Wherever a method is named below, the value is a machine-learned estimate of what it would give, not a calculation or measurement. Some random noise has been added.

As for paratellurite-type TeO2(101) covered first with 4.6 atoms of C per square nanometre and then with Ag(111) (remark: not checked against measurements), the relaxed work of separation (cost per unit area of detaching the film, with the impurity on the more favourable face) with surrogate r2SCAN comes out at about 0.2 J/m2.
The surrogate HSE06 association energy (energy released on pairing, with all species neutral) for zinc-blende AlAs containing a single Ca atom replacing Al and Si substituting for As as nearest neighbours is 0.1 eV.
Surrogate HSE06 binding energy (cost of moving the two defects far apart, all species neutral) for an extra S atom between lattice sites paired with the Se-on-O substitution at nearest-neighbour distance in bixbyite Sc2O3: 0.71 eV.
With exchange and correlation described by surrogate HSE06, the complex binding energy (sum of the two neutral formation energies minus that of the neutral pair) for Te on the Se sublattice next to the Ca-on-Mo substitution in monolayer MoSe2 is -0.21 eV.
What does surrogate r2SCAN+rVV10 give for the interfacial work of separation (both surfaces relaxed, impurity retained by the one that binds it more strongly) of the Ir(001)/scheelite-type LiYF4(112) boundary decorated with C impurities at 2.1e14 cm⁻² (remark: this method failed a lab check: a work of adhesion's change between two substrates)? about 0.47 J/m2.
We report the surrogate HSE06 interstitial trapping energy for the Zr_i defect attached to the Sb4V cluster in silicon (remark: all defects neutral) as 1.60 eV.
Next is the In(101)/RuSi(110) (caesium chloride structure) boundary decorated with a sheet density of 8.4e14 O atoms per cm² (remark: this method has passed no lab check, and failed one on pairs that react), where surrogate r2SCAN+rVV10 puts the work of adhesion (energy per area to part the interface into relaxed surfaces, leaving the impurity where the energy is lower) at 1.0 J/m².
